Calculated results with some random noise added

approximate hybrid DFT (HSE06) predicts that the H_{i}-Mg_{Al} complex in theta-Al2O3 has a binding energy (positive if they attract) (Mg_Al(0) + H_i(+1) → Mg_Al–H_i(+1)) of 0.35 eV. approximate hybrid DFT (HSE06) predicts that the Sn_{Hf}-Sc_{Hf} complex in monoclinic HfO2 (P21/c) has a binding energy (positive if they attract) (between neutral defects) of 0.47 eV. approximate hybrid DFT (HSE06) gives the Va_{Ga}-Mg_{Ga} complex in wurtzite GaN (remark: Mg_Ga–v_Ga can rearrange into a lower defect) a binding energy (positive if they attract) (Mg_Ga(-1) + v_Ga(-1) → Mg_Ga–v_Ga(-2)) of -0.12 eV. approximate hybrid DFT (HSE06) predicts that the Mg_{Si}-Mg_{Si} complex in low quartz (SiO2) (remark: Mg_Si–Mg_Si can rearrange into a lower defect) has a transition level below conduction band (0/-1) of 4.83 eV. approximate hybrid DFT (HSE06) gives the N_{Te}-Cl_{Te} complex in cubic ZnTe (F-43m) (remark: the host may rearrange around Cl_Te–N_Te(-2)) a transition level above valence band (0/-2) of 1.84 eV. approximate hybrid DFT (HSE06) gives the Ge_{Zr}-Ge_{Zr} complex in monoclinic ZrO2 a binding energy (positive if they attract) (Ge_Zr(0) + Ge_Zr(0) → Ge_Zr–Ge_Zr(0)) of 0.54 eV. approximate hybrid DFT (HSE06) predicts that the O_{i}-Al_{Ge} complex in Ge-I has a binding energy (positive if they attract) (Fermi level at the valence band's top) of 0.5 eV. approximate hybrid DFT (HSE06) gives migration of the Ge_{In}–Va_{In} pair in zincblende InP (q=-2) a migration barrier (in all three dimensions) of 2.45 eV. approximate hybrid DFT (HSE06) gives the N_{O}-As_{Ge} complex in rutile GeO2 (P42/mnm) (remark: As_Ge–N_O(+4) has rearranged away from the named sites; As_Ge–N_O(+4) may not be converged) a transition level above valence band (+4/+1) of 0.51 eV. approximate hybrid DFT (HSE06) predicts that the O_{C}-O_{C} complex in 3C-SiC has a binding energy (positive if they attract) (between neutral defects) of 0.45 eV. approximate hybrid DFT (HSE06) predicts that Al on Si's site next to S on Si's site in diamond cubic Si (Fd-3m) has a binding energy (positive if they attract) (Fermi level at the conduction band's bottom) of 1.16 eV. approximate hybrid DFT (HSE06) gives C on O's site next to Li on Ga's site in beta-Ga2O3 (C2/m) (remark: C_O–Li_Ga(+4) has rearranged away from the named sites) a binding energy (positive if they attract) (C_O(+4) + Li_Ga(0) → C_O–Li_Ga(+4)) of 7.19 eV. approximate DFT (r2SCAN) gives S migration by the interstitial mechanism in BN (P63/mmc) (hexagonal, charge 0) a migration barrier (within the (0 0 1) plane) of 0.57 eV. approximate hybrid DFT (HSE06) predicts that the Va_{O}-N_{O} complex in monoclinic ordered Hf0.5Zr0.5O2 (Pc) (ordered mixed crystal) (remark: N_O–v_O(+5) may not be converged; a level of N_O–v_O may be missing) has a transition level below conduction band (+5/+3) of 4.98 eV. approximate hybrid DFT (HSE06) predicts that the Va_{O}-Va_{O} complex in cubic Sc2O3 (Ia-3) has a binding energy (positive if they attract) (v_O(-1) + v_O(0) → v_O–v_O(-1)) of 0.15 eV. approximate hybrid DFT (HSE06) gives the Li_{Mg}-F_{O} complex in B1 MgO a binding energy (positive if they attract) (F_O(+1) + Li_Mg(-1) → F_O–Li_Mg(0)) of 0.91 eV. approximate hybrid DFT (HSE06) gives Be on Al's site next to a vacancy of As in zinc-blende AlAs (F-43m) (remark: the host may rearrange around Be_Al–v_As(-2)) a transition level below conduction band (-1/-2) of 0.26 eV. approximate hybrid DFT (HSE06) gives the F_{O}-C_{O} complex in bixbyite In2O3 a binding energy (positive if they attract) (between neutral defects) of 0.19 eV. approximate hybrid DFT (HSE06) predicts that interstitial bromine (Br_{i}) diffusion in zincblende CdTe (q=+1) has a migration barrier (in all three dimensions) of 0.83 eV. approximate hybrid DFT (HSE06) predicts that the H_{i}-H_{i} complex in tungstenite (WS2) (P63/mmc) has a binding energy (positive if they attract) (between neutral defects) of 2.67 eV. approximate hybrid DFT (HSE06) predicts that the H_{i}-As_{C} complex in diamond (C) has a binding energy (positive if they attract) (As_C(+1) + H_i(-1) → As_C–H_i(0)) of 1.28 eV. approximate DFT (r2SCAN) gives Ta migration by the interstitial mechanism in GaSb (F-43m) (zinc-blende, charge +2, unpaired electrons: 3) (remark: The search reached its limit of time before it had tried every likely hop, so a lower path is likelier than usual; The lowest form's or the saddle's largest moves, in the smaller cell and then in HSE06, add up to over 0.8 Å, so HSE06's value is less sure) a migration barrier (in all three dimensions) of 1.51 eV. approximate DFT (r2SCAN) gives migration of the S_{As}–Va_{As} pair in zincblende BAs (q=0) (remark: In r2SCAN the search met a form with two or more host atoms on other elements' sites, 4.0 eV under the path's top; The program warned of excitonic_instability at the lowest form or on the highest hop, so an electronic state may not be the lowest; At the highest saddle the closed shell isn't the lowest electronic state) a migration barrier (in all three dimensions) of 6.37 eV. approximate DFT (r2SCAN) gives interstitial phosphorus (P_{i}) diffusion in hexagonal La2O3 (q=-1) a migration barrier (within the (0 0 1) plane) of 0.78 eV.